Surrogate-model predictions

monoclinic HfO2, Si_i migration, doubly positive by ML-DFT-r2SCAN -> migration barrier 2.72 eV